Rough figures, taken from calculations and perturbed at random.

Here the complex binding energy (neutral pair from neutral constituents, > 0 is attractive) for a substitutional phosphorus dopant paired with nickel in an interstitial position in c-elemental silicon is given by approximate HSE as about 0.08 eV.
The value we adopt for the approximate r²SCAN E(impurity at interface) − E(impurity in bulk Si) of In_Si at the GaP/Si(001) heterointerface (sheet concentration of 0.84×10¹⁴ atoms/cm²) is -0.88 eV.
Applied to the P-doped a-Ti0.50Si0.50/Si contact (sample 1, dopant on Si site 8 in the film, coordination 7 Ti + 1 Si), approximate HSE06 + SOC gives the change in n-type Schottky barrier height as about 0.0 eV.
For the vacancy formation energy (E_vf) for Zn migration by the vacancy mechanism in Al (Fm-3m, fcc, on Al's site, paired with a vacancy of Al), the approximate r²SCAN value is 0.91 eV.
The table lists the approximate HSE E(impurity at interface) − E(impurity in bulk Si) for substitutional P on Ge or Si sites at the Si0.5Ge0.5/Si(111) interface (sheet concentration of 1.95×10¹⁴ atoms/cm²) (remark: the alloy is an ordered stand-in) as about -0.06 eV.
We consider Re on CdZnTe2(001) (remark: this method failed a lab check: a barrier's change between two contacts on one III–V crystal; this method failed a lab check: a barrier's change between two nitrides or other such compounds on Si or Ge), for which the approximate r2SCAN with HSE06 band edges φ_Bp is 0.53 eV.
We consider a lanthanum dopant on a zirconium site paired with a vacant oxygen site in baddeleyite (zirconium(IV) oxide), for which the approximate HSE (0/-1) thermodynamic transition level above the valence band edge is 4.79 eV.
For a scandium dopant on a silicon site paired with oxygen in an interstitial position in 4H-carborundum (P63mc), the complex binding energy ((Sc_{Si}-O_{i})⁻³ from Sc_{Si}⁻¹ + O_{i}⁻², > 0 is attractive) at the approximate HSE level of theory is 0.2 eV.
Here the migration energy (E_m) parallel to [0 0 1] for Ni migration by the interstitial mechanism in TiO2 (P42/mnm, rutile, charge +2, unpaired electrons: 2) (remark: By the program's test, r2SCAN's top is a crossing of two electronic states, and not a smooth saddle) is given by approximate HSE as about 1.0 eV.
Using approximate HSE, we find that the migration barrier in all three dimensions for diffusion of interstitial nitrogen in carborundum (F-43m, 3C, q=0, unpaired electrons: 1) is about 2.62 eV.
Question: For B_Si at the a-Ti0.50Si0.50/Si contact (sample 7, plane 2, site 4, neighbours: 1 Ti, 4 Si), what is the change in n-type Schottky barrier height in approximate r2SCAN (VASP, relaxed)? Answer: 0.06 eV.
For the Sn-doped a-Ti0.50Si0.50/Si contact (sample 8, dopant on Si site 5 in the film, coordination 6 Ti + 2 Si), approximate r2SCAN (VASP, relaxed, spin orbit: False) gives the segregation energy relative to the bulk as 0.5 eV.
Note on the junction between Si0.4375Ge0.5625 and Si0.0625Ge0.9375 (substrate: Si0.0625Ge0.9375(001)): conduction band offset of Si0.0625Ge0.9375 with respect to Si0.4375Ge0.5625 with approximate HSE06 + SOC is 0.1 eV.
Modelling a cubic BaS(100)/h-YInO3(10-10) stack with approximate r2SCAN+rVV10 with HSE06 band edges, one finds that the conduction band offset of BaS with respect to YInO3 is about 0.09 eV.
Applied to the silicon–vacancy pair moving on the yttrium sublattice in yttrium sesquioxide (Ia-3, bixbyite, q=-2), approximate HSE gives the migration barrier in all three dimensions as about 3.10 eV.
